Crystal & Symmetry & Method & Lightness (L*) \\
\hline
Ag7GaSb4 & #164 & ML-r²SCAN+rVV10 & 85.3 \\
Al3Ca7 & #186 & ML-DFT-r2SCAN & 81.6 \\
GaInRu & #62 & ML-DFT-r2SCAN & 73.4 \\
Au2In6La4Mg12Ni3 & #26 & ML-DFT-r2SCAN & 82.5 \\